All values below are estimates from a machine-learned model of what the named method would give, not calculations or measurements. Some random noise has been added.

Applied to Sc at an interstitial site and one Re atom in place of a host Si atom in adjacent positions in the Si3N4 lattice (remark: all defects neutral), ML-predicted HSE06 gives the pair binding energy as 4.7 eV.
We consider the nearest-neighbour pair of a single Zr atom replacing Al and the Cu_i defect in θ-Al2O3, for which the ML-predicted HSE06 defect binding energy (pair and separate parts all uncharged, positive means bound) is 0.72 eV.
Property: bulk-to-interface segregation energy; system: B substituting for Si at the boundary between Si(001) and a film of amorphous Ga0.9Al0.1O1.5 (remark: an idealized interface; a learned potential made the glass); ML-predicted r2SCAN value: about -0.4 eV.
Note that the ML-predicted HSE06 pair binding energy for the nearest-neighbour configuration of one Zn atom in place of a host Ge atom and a vacant Si site in SiGe (F-43m) (remark: all defects neutral) is 1.49 eV.
The ML-predicted HSE06 value of the defect-pair binding energy (all species neutral, positive for attraction) for Cd at a site normally held by Be and an extra Zn atom between lattice sites on neighbouring sites in wurtzite BeO is 0.79 eV.
Within ML-predicted HSE06, the defect-defect binding energy for the 1NN complex of the Sb_As substitutional defect with Au on the In sublattice in InGaAs2 (P-4m2) (remark: all defects neutral) comes to about 0.08 eV.
The segregation energy (negative when the best interface site is more stable than a site inside the semiconductor) that ML-predicted r2SCAN assigns to an extra C atom between lattice sites at the buried interface of TiRu (relaxed from COD 1537946)-covered Si(001) (remark: an idealized interface) is -2.04 eV.
If ML-predicted r2SCAN+rVV10 is used for the Sn(100)/MoSi-ended A15-type Mo3Si(001) interface with H at 0.90 monolayer coverage (remark: this method has passed no lab check, and failed one on pairs that react), the resulting relaxed film-substrate work of separation is 0.6 J/m2.
With exchange and correlation described by ML-predicted HSE06, the neutral binding energy (referenced to the two isolated neutral defects, positive if pairing is favoured) for a complex of Zr at a site normally held by Si and N on the Si sublattice at nearest-neighbour separation in SiGe, ordered as zinc blende (the real alloy is random) is 0.58 eV.
Our ML-predicted HSE06 estimate of the capture energy (drop in energy on adding one neutral interstitial to the neutral cluster) for an interstitial Na atom attached to a dopant-vacancy complex of composition In3V in germanium is 0.8 eV.
Here the relaxed film-substrate work of separation for the Ir(001)/baddeleyite-type ZrO2(-111) junction incorporating an amount of Al equivalent to 1/3 ML (remark: not checked against measurements) is given by ML-predicted r2SCAN as 1.21 J/m2.
